Cu1 K2 O2 (space group I4/mmm) (300 K) was studied in ML-r2SCAN, where its isotopically pure lattice thermal conductivity equals 3.0 W/(m K).